ML estimates

ML-r²SCAN+U run on Zn5NiO6 [#166], (01-12) face finished: occupied surface-state energy referenced to the valence band top = 0.226 eV
ML-DFT-r2SCAN run on Ba(PF6)F [P-1], (010) surface finished: occupied surface-state energy referenced to the valence band top = 0.269 eV
ML-r²SCAN+rVV10 run on Ba2ErCl7 [#14], (102) face finished: occupied surface-state energy referenced to the valence band top = 0.341 eV
ML-r²SCAN+U run on magnesium oxalate [#14], (010) face finished: occupied surface-state energy referenced to the valence band top = 0.401 eV
ML-r²SCAN+rVV10 run on Ca2GeS4 [#62], (110) face finished: occupied surface-state energy referenced to the valence band top = 2.03 eV
ML-DFT-r2SCAN run on FeAl2Se4 [#164], (10-10) face finished: occupied surface-state energy referenced to the valence band top = 0.148 eV
ML-DFT-r2SCAN run on LiSnO(PO4) [#15], (130) face finished: occupied surface-state energy referenced to the valence band top = 0.98 eV
ML-DFT-r2SCAN run on CaHgF4 [#140], (112) face finished: occupied surface-state energy referenced to the valence band top = 0.296 eV
ML-r²SCAN+U run on Ni16SnSi7O32 [#215], (211) face finished: occupied surface-state energy referenced to the valence band top = 0.57 eV
ML-DFT-r2SCAN run on hafnium oxide [#29], (010) face finished: occupied surface-state energy referenced to the valence band top = 0.536 eV
ML-r²SCAN+U run on CdBeO2 [#92], (101) face finished: occupied surface-state energy referenced to the valence band top = 0.265 eV
ML-DFT-r2SCAN run on Ba3SrV2O9 [#15], (001) face finished: occupied surface-state energy referenced to the valence band top = 0.291 eV
ML-DFT-r2SCAN run on rhombohedral samarium oxyfluoride, (01-15) face finished: occupied surface-state energy referenced to the valence band top = 0.249 eV
ML-DFT-r2SCAN run on Ba3HfTi2O9 [P-3m1], (10-12) surface finished: occupied surface-state energy referenced to the valence band top = 0.206 eV
ML-DFT-r2SCAN run on Sr12Al3In4B9O36 [#8], (001) face finished: occupied surface-state energy referenced to the valence band top = 0.380 eV
ML-DFT-r2SCAN run on yttrium orthosilicate [#15], (100) face finished: occupied surface-state energy referenced to the valence band top = 0.291 eV
ML-DFT-r2SCAN run on MgThN2 [#156], (11-20) face finished: occupied surface-state energy referenced to the valence band top = 0.164 eV
ML-DFT-r2SCAN run on SrBi2Ta2Se9 [Cmc21], (100) surface finished: occupied surface-state energy referenced to the valence band top = 0.175 eV
ML-r²SCAN+rVV10 run on K2PoBr6 [#225], (100) face finished: occupied surface-state energy referenced to the valence band top = 0.106 eV
ML-DFT-r2SCAN run on AuRuF6 [R-3], (0001) surface finished: occupied surface-state energy referenced to the valence band top = 0.154 eV
ML-DFT-r2SCAN run on ordered Ga0.5Al1.5Se3 [#2], (100) face finished: occupied surface-state energy referenced to the valence band top = 0.230 eV
ML-DFT-r2SCAN run on LiIn4Ru2H13 [#194], (10-10) face finished: occupied surface-state energy referenced to the valence band top = 0.128 eV
ML-DFT-r2SCAN run on Ta3In2GeBi9O29 [#15], (201) face finished: occupied surface-state energy referenced to the valence band top = 0.249 eV
ML-DFT-r2SCAN run on SrTi(ClO4)2 [#12], (001) face finished: occupied surface-state energy referenced to the valence band top = 0.130 eV